These calculated values have been blurred a little, so none is exact.

For a system consisting of V_W-mediated Al_W diffusion in W (Im-3m, bcc), the approximate r²SCAN activation energy of diffusion is 5.89 eV.
The approximate r²SCAN result for the activation energy of diffusion of V_Rh-mediated Nb_Rh diffusion in Rh (Fm-3m, fcc) is about 3.16 eV.
For a system consisting of Ge migration by the vacancy mechanism in Nb (Im-3m, bcc, on Nb's site, paired with a vacancy of Nb), the approximate r²SCAN activation energy of diffusion is 3.1 eV.
The approximate r²SCAN prediction for the activation energy of diffusion of V_W-mediated In_W diffusion in W (Im-3m, bcc) is about 4.85 eV.
Turning to V_Rh-mediated Ti_Rh diffusion in Rh (Fm-3m, fcc), the approximate r²SCAN activation energy of diffusion amounts to 3.3 eV.
Going by approximate r²SCAN, the activation energy of diffusion for V_Al-mediated Zn_Al diffusion in Al (Fm-3m, fcc) should be about 1.65 eV.
According to approximate r²SCAN, the activation energy of diffusion for In migration by the vacancy mechanism in Cu (Fm-3m, fcc, on Cu's site, paired with a vacancy of Cu) equals 2.0 eV.
In the case of V_Ni-mediated Zr_Ni diffusion in Ni (Fm-3m, fcc), the activation energy of diffusion from approximate r²SCAN is 2.09 eV.
Here the activation energy of diffusion for vacancy-mediated vanadium diffusion on the tantalum sublattice in Ta (Im-3m, bcc) is given by approximate r²SCAN as 3.57 eV.
Q: What is the approximate r²SCAN activation energy of diffusion for V_Pt-mediated Re_Pt diffusion in Pt (Fm-3m, fcc)? A: about 3.55 eV.
